Estimates, from a fitted model

# ML-estimated bandgap [eV]; ML-estimated Young's modulus [GPa]
Ga6Se10Si: 2.4, 58
Dy2.76Tb0.24Al0.5SiS7: 2.6, 89
La1.62Nd0.38Hf2O7 (Fd-3m): 5.1, 228
Li2Te0.98Se0.02: 3.1, 45.7
H2Dy2Ti3O10: 3.5, 174
ZrTl2I6O18: 3.9, 42.6
HfCuN2: 1.5, 215
GeBrS: 2.8, 22.3
Rb0.98Cs0.02SbSe2: 1.6, 23.2
FeCa6C2N7: 1.9, 88
LiEuSiS4: 2.0, 50
MoFe6S12: 0.8, 106
Sn3Hf2Se9: 0.9, 45.2
Pb3CoNb1.7Ta0.3O9: 2.3, 135
SrIBr: 5.5, 29.2
KFeMo2O8: 2.2, 46.6
Rb3S0.1W0.9ClO4: 5.0, 28.2
BaZr0.9Co0.1O3: 3.1, 220
EuBe0.1Zn1.9Sb2: 0.46, 56
Hg2CuO4: 1.5, 48.6
Yb0.85Lu0.15V2BiO8: 2.7, 117
TcSe0.04O1.96: 0.49, 234
Na0.1K0.9InSe2: 2.6, 34.5
Li3TbAs2O8: 5.3, 107